β-Al₀.₂₅In₀.₂₅Ga₁.₅O₃–β-(AlₓGa₁₋ₓ)₂O₃ (x = 0.375) heterointerface, coherently strained to (−201)-oriented β-Al₀.₅Ga₁.₅O₃ / an ML model of a dielectric-dependent hybrid with spin–orbit coupling (remark: this method failed a lab check) / electron barrier from the first layer into the second 0.52 eV
Ni₆FeBa [P4/mmm], (111) surface plane / ML-DFT-r2SCAN / surface energy 1.21 J/m²
C₁₄H₉CuN₆S [Ama2], neutral Vac_{H} center, H-rich conditions / ML-DFT-r2SCAN / defect formation energy 1.79 eV
La₄GaAl₃ [Pmm2] / ML-DFT-r2SCAN / energy of formation -0.48 eV per atom
amorphous Si69La15B16 oxide / ML-r2SCAN+rVV10 (remark: a learned potential made the glass) / density 2.91 g/cm³
SmNi₃N₄ [Pm-3n], neutral Vac_{N} center, N-rich conditions / ML-DFT-r2SCAN / defect formation energy 0.11 eV
amorphous P12Se81Te7 / ML-r2SCAN+rVV10 (remark: a learned potential made the glass) / formation energy 0.08 eV/atom
BiCoC₃O₃ [I4₁/amd], N_{C} center / an ML model of the study of a defect (r2SCAN+rVV10, against HSE06's band edges) (remark: further charges may be stable) / defect's formation energy in mid-gap, under the growth that favours it 1.91 eV
TiAl(101) on GeO2(100) (rutile structure) / ML-r2SCAN+rVV10 (remark: this method failed a lab check) / work of separation 3.34 J/m²
amorphous Si53Fe47 oxide / ML-r2SCAN+rVV10 (remark: a learned potential made the glass) / density 3.18 g/cm³
PbS(100)/CdSnAs₂(110) heterojunction / ML-r2SCAN+rVV10 with HSE06 band edges / valence offset (film less substrate) 0.00 eV
amorphous Sb₀.₄₅Se₀.₄₄S₀.₁₁ / ML-r2SCAN+rVV10 (remark: a learned potential made the glass) / Young's modulus 19.9 GPa
PbZrO₃–KNbO₃ heterointerface, coherently strained to (001)-oriented PbSnO₃ / an ML model of a dielectric-dependent hybrid with spin–orbit coupling (remark: this method failed a lab check) / electron barrier from the first layer into the second -1.31 eV
monolayer MoSe2 on Hf(0001) / ML-r2SCAN+rVV10 with HSE06 band edges (remark: this method failed a lab check) / electron barrier 0.76 eV
C₉Br₆O₄Mn [P2₁/c] / ML-r2SCAN+rVV10 / hole mass 14.8 m_e
RuPd₂ [I4/mmm] / ML-DFT-r2SCAN / energy of formation 0.10 eV per atom
amorphous Sn₀.₈Si₀.₁₁Al₀.₀₉O₁.₉₅₅ / ML-r2SCAN with HSE06's shift (remark: a learned potential made the glass; this method failed a lab check) / predicted Tauc gap 2.55 eV
ScNi2Ga on GaN(000-1) / ML-r2SCAN with HSE06 band edges (remark: this method failed a lab check) / electron barrier 0.38 eV
Sr₀.₅Pb₀.₅Zr₀.₇₅Ti₀.₂₅O₃–KₓNa₁₋ₓTaO₃ (x = 0.5) heterointerface, coherently strained to (001)-oriented SrTiO₃ / an ML model of a dielectric-dependent hybrid with spin–orbit coupling (remark: this method failed a lab check) / electron barrier from the first layer into the second -0.64 eV
Na₂SnSeS₂ [Cmc2₁], (100) surface plane, from the bulk band edges / ML-DFT-HSE06 / ionization potential 5.74 eV
FeCo₅Ga₂ [Pm], (001) surface plane / ML-DFT-r2SCAN / surface energy 1.92 J/m²
amorphous Hf₀.₈₈H₀.₁₂ (mass density 2.167 g cm⁻³) / ML-DFT-r2SCAN (remark: a learned potential made the glass) / static dielectric constant 16.4
CrHfTiO₇ [R-3m] / ML-r2SCAN+rVV10 / hole mass 3.01 m_e
Re(0001) on a SiO₂(0001) (quartz type) substrate / ML-r2SCAN+rVV10 with HSE06 band edges / electron barrier 2.68 eV